## AgSbO3/LaAl0.5In0.5O3 heterostructure grown on LaScO3(001)
an ML model of a dielectric-dependent hybrid with spin–orbit coupling results
remark: this method failed a lab check
valence-band edge of the first layer above that of the second layer: 0.76 eV

## Sn (I4_1/amd), iridium dissolved at low concentration
ML-DFT-r2SCAN results
heat of solution with respect to the pure elemental solute: 0.24 eV

## silver containing dissolved indium at 550 kelvin
ML-DFT-r2SCAN results
free energy of solute segregation to grain boundaries: -0.13 eV

## C (P6_3/mmc), bismuth dissolved at low concentration
ML-r2SCAN+rVV10 results
heat of solution with respect to the pure elemental solute: 7.61 eV

## KZnBP2O8 (P-1)
ML-DFT-r2SCAN results
remark: without LO-TO splitting
highest optical phonon frequency at Γ: 1292 cm⁻¹

## amorphous Ti38Ga37Ge25 oxynitride with 50% N
ML-DFT-r2SCAN results
remark: a learned potential made the glass
ε_s: 18.4

## Rb2Sr3VPN6 (F-43m)
ML-DFT-r2SCAN results
conduction-band effective mass: 1.17 m_e

## Dy2MgTiO6 (P2_1/c)
ML-r2SCAN+U and HSE06 results
static dielectric constant κ: 22.9